Q: What does ML-r2SCAN+rVV10 give for the CuZn(110)–YAlO3(010) interface (remark: this method failed a lab check)?
A: The adhesion work (no more than twice the surface energy of the metal) is 1.8 J m-2.

Task: estimate the ML-r2SCAN shifted to the HSE06 gap + SOC result for AgPb2PaSe5 (space group I4/mmm).
Answer: Δn(λ → ∞) 0.3

Q: What does ML-r2SCAN meta-GGA give for AsC2TeTi4 (space group P-6m2, #187)?
A: The T_vis of a 10 nm film is 30 %.

Task: estimate the ML-HSE06 hybrid DFT result for CaGa2P4Sr2 (space group C2/m, #12).
Answer: electronic contribution to the polarizability 36 Å³ per formula unit

Task: estimate the ML-r2SCAN meta-GGA result for Mn3S2Te (space group Ibam, #72).
Answer: estimated lowest direct energy gap with spin–orbit effects 1.4 eV

Task: estimate the ML-r2SCAN meta-GGA result for Li6Ca5Eu5Ni6Ge18 (space group I-4).
Answer: resistivity × MFP, worst axis 94 ×10⁻¹⁶ Ω m²

Task: estimate the ML-r2SCAN meta-GGA result for CaCrFeSi2 (space group P4/nmm, #129).
Answer: ferromagnetic stabilization energy relative to the lowest competing magnetic order -125 meV per magnetic atom

Q: What does ML-r2SCAN meta-GGA give for FeNiRu2 (space group Fm-3m, #225)?
A: The E_coh is 5.3 eV per atom.